# Approximate values from a learned model (not first-principles results)

ML-r2SCAN gives Fe69Co21Hf10 amorphous alloy (at.%) (remark: a learned potential made the glass) a mean bond length of 2.632 Å. ML-r2SCAN+rVV10 predicts that a-Si0.82Al0.18O1.389N0.347 (remark: a learned potential made the glass) has a mean bond length of 1.675 Å. ML-r2SCAN+rVV10 gives amorphous La55Zr29Si11Ta5 oxide (remark: a learned potential made the glass) a mean bond length of 2.313 Å. ML-r2SCAN+rVV10 gives amorphous Si47Zn32Al14Ti7 oxide (remark: a learned potential made the glass) a mean bond length of 1.784 Å. ML-r2SCAN+rVV10 gives amorphous Zr8Te65Se27 (remark: a learned potential made the glass) a mean bond length of 2.708 Å. ML-r2SCAN+rVV10 predicts that a-(Al2O3)0.52(B2O3)0.48 (remark: a learned potential made the glass) has a mean bond length of 1.645 Å. ML-r2SCAN+rVV10 predicts that a-(CaO)0.573(SiO2)0.303(B2O3)0.124 (remark: a learned potential made the glass) has a mean bond length of 2.085 Å. ML-r2SCAN gives Co87Nb4B9 amorphous alloy (at.%) (remark: a learned potential made the glass) a mean bond length of 2.479 Å.